However they are worded, all statements below give machine-learned estimates of the named method's results, not calculations or measurements. Some random noise has been added.

Q: What is the surrogate hybrid DFT (HSE06) binding energy (positive if they attract) (between neutral defects) for a magnesium–zinc defect pair (Mg_Ge–Zn_i) in zinc-blende SiGe (ordered alloy)? A: about 2.32 eV.
Surrogate hybrid DFT (HSE06) predicts the binding energy (positive if they attract) (between neutral defects) for the ($\mathrm{Pt_{i}}$–$\mathrm{Au_{Ge}}$) defect complex in zinc-blende Si$_{0.5}$Ge$_{0.5}$ (chemically ordered alloy) to be about 1.39 eV.
In this work, the pair binding energy (positive means attraction) for neutral defects for the antimony–palladium complex (Sb_Si–Pdᵢ) in Si (silicon) at the surrogate hybrid DFT (HSE06) level is 0.6 eV.
The surrogate hybrid DFT (HSE06) binding energy (positive if they attract) (between neutral defects) for a gold dopant on a silicon site neighboring interstitial vanadium in zinc blende SiGe (an ordered alloy) is 1.5 eV.
The trap binding energy (last interstitial only, all species neutral, positive if trapped) that surrogate hybrid DFT (HSE06) assigns to a single Ag interstitial trapped by a vacant site bordered by four As in substitutional positions in diamond cubic Si is 2.9 eV.
For a single P4V defect in diamond cubic Si, the surrogate hybrid DFT (HSE06) cluster binding energy (isolated neutral vacancy and dopants minus the neutral cluster) is 6.7 eV.
Checked the surrogate hybrid DFT (HSE06) total neutral-cluster binding energy for a complex of one vacancy and one Sb and two B on adjoining lattice sites in Ge and got about 1.99 eV.
Note that the surrogate hybrid DFT (HSE06) binding energy (isolated defects minus complex) for neutral defects for Re_Si-Mn_Si in zincblende SiGe (No. 216, atomically ordered alloy) is 0.7 eV.
The E_bind (neutral pair from neutral constituents, isolated defects minus complex) for Re on Si's site next to interstitial Pd in zinc-blende SiGe (F-43m, an ordered alloy), according to surrogate hybrid DFT (HSE06), is 1.3 eV.
If you need the incremental interstitial binding energy for the defect in diamond cubic Si (Fd-3m) made by adding an interstitial S atom to the Sn3V cluster (remark: all defects neutral), surrogate hybrid DFT (HSE06) gives 3.7 eV.
Note that the surrogate hybrid DFT (HSE06) binding energy (positive if they attract) (between neutral defects) for a defect pair of a Li substitutional and a Te substitutional (Li_Ge–Te_Ge) in diamond-cubic germanium (Fd-3m, #227) is 2.9 eV.
The short answer is that the surrogate hybrid DFT (HSE06) complex binding energy (neutral defects, positive = bound) for Mo on Si's site next to interstitial Mn in diamond cubic Si (Fd-3m) is 1.7 eV.
